Estimated by a model fitted to DFT

- 4H-SiC (P63mc), O on C's site next to interstitial Be: ML-estimated HSE06 binding energy (positive if they attract) (O_C(+1) + Be_i(0) → O_C–Be_i(+1)) 1.21 eV
- monoclinic ZrO2 (P21/c), Mg on Zr's site next to W on Zr's site: estimated HSE06 binding energy (positive if they attract) (between neutral defects) 4.79 eV
- Si-I, defect pair of the nitrogen interstitial and the chromium interstitial: ML-predicted HSE06 binding energy (positive if they attract) (between neutral defects) 2.17 eV
- cubic Sc2O3 (Ia-3), Ag on Sc's site next to Mo on Sc's site: surrogate HSE06 binding energy (positive if they attract) (Fermi level at the conduction band's bottom) -0.42 eV
- β-Ga<sub>2</sub>O<sub>3</sub>, defect pair of a silicon atom occupying an oxygen lattice site and a molybdenum atom occupying a gallium lattice site: ML-estimated HSE06 binding energy (positive if they attract) (Mo_Ga(0) + Si_O(-1) → Mo_Ga–Si_O(-1)) 1.34 eV
- monoclinic HfO2 (P21/c), Al on Hf's site next to Te on O's site: ML-predicted HSE06 binding energy (positive if they attract) (Fermi level at the host's own trapped hole's level) 3.2 eV
- zinc-blende AlAs, defect pair of the nickel interstitial and the carbon interstitial: ML-HSE06 binding energy (positive if they attract) (C_i(+1) + Ni_i(+1) → C_i–Ni_i(+2)) 0.58 eV
- HfSiO4 (I41/amd), Fe on Si's site next to P on O's site: ML-predicted HSE06 binding energy (positive if they attract) (Fermi level at the conduction band's bottom) -0.41 eV
- quartz (SiO<sub>2</sub>) (P3<sub>2</sub>21, No. 154), defect pair of a sulfur atom occupying an oxygen lattice site and a calcium atom occupying a silicon lattice site: ML-estimated HSE06 binding energy (positive if they attract) (Ca_Si(+1) + S_O(+1) → Ca_Si–S_O(+2)) 5.43 eV
- zinc-blende GaP, defect pair of a tellurium atom occupying a phosphorus lattice site and a scandium atom occupying a gallium lattice site: estimated HSE06 binding energy (positive if they attract) (Sc_Ga(0) + Te_P(+1) → Sc_Ga–Te_P(+1)) 0.07 eV
- zincite (ZnO), defect pair of a sulfur atom occupying an oxygen lattice site and a niobium atom occupying a zinc lattice site: surrogate HSE06 binding energy (positive if they attract) (Fermi level at the conduction band's bottom) 0.01 eV
- 2H-WSe2 (P63/mmc), Ca on W's site next to interstitial K: ML-HSE06 binding energy (positive if they attract) (between neutral defects) 1.77 eV